{"compound": "rhombohedral As(0001) on monoclinic LuTaO₄(010)", "method": "ML-r2SCAN+rVV10 with HSE06 band edges", "remark": "this method failed a lab check", "φ_Bn [eV]": 1.41}
{"compound": "hexagonal TaS₂(0001) on cubic BaSnO₃(100)", "method": "ML-r2SCAN+rVV10 with HSE06 band edges", "remark": "this method failed a lab check", "φ_Bn [eV]": 1.68}
{"compound": "cubic AuZn(110) on tetragonal BiOBr(001)", "method": "ML-r2SCAN+rVV10 with HSE06 band edges", "remark": "this method failed a lab check", "φ_Bn [eV]": -0.31}
{"compound": "cubic NbN(100) on orthorhombic MgSiN₂(100)", "method": "ML-r2SCAN+rVV10 with HSE06 band edges", "remark": "this method failed a lab check", "φ_Bn [eV]": 2.92}
{"compound": "hexagonal Ru(101̄0) on cubic SnF₃(100)", "method": "ML-r2SCAN+rVV10 with HSE06 band edges", "remark": "this method failed a lab check", "φ_Bn [eV]": 1.43}
{"compound": "cubic ScPt₃(110) on hexagonal CaAgP(101̄0)", "method": "ML-r2SCAN+rVV10 with HSE06 band edges", "remark": "this method failed a lab check", "φ_Bn [eV]": 0.14}
{"compound": "orthorhombic IrGe(001) on tetragonal Zr₃GeO₈(001)", "method": "ML-r2SCAN+rVV10 with HSE06 band edges", "remark": "this method failed a lab check", "φ_Bn [eV]": 1.52}
{"compound": "tetragonal La₂BiO₂(101) on hexagonal AlN(0001)A, fit 3", "method": "ML-r2SCAN+rVV10 with HSE06 band edges", "remark": "this method failed a lab check", "φ_Bn [eV]": 2.49}